## Hg₀.₆₈₇₅Cd₀.₀₆₂₅Mg₀.₂₅S₀.₆₈₇₅Te₀.₃₁₂₅–ZnSe₁₋ₓTeₓ (x = 0.6875) heterointerface, strained to Zn₀.₈₁₂₅Mg₀.₁₈₇₅Te (001)
ML-HSE06 with spin–orbit coupling results
remark: this method failed a lab check
band offset VBM(Hg₀.₆₈₇₅Cd₀.₀₆₂₅Mg₀.₂₅S₀.₆₈₇₅Te₀.₃₁₂₅) − VBM(ZnSe₀.₃₁₂₅Te₀.₆₈₇₅): -0.27 eV

## amorphous SiO2/HfO2 with an oxide layer of 50% Ca and 50% V
ML-r2SCAN meta-GGA results
remark: a learned potential made the glass; this method failed a lab check; the HfO2 is largely crystalline
Vth shift: -0.462 V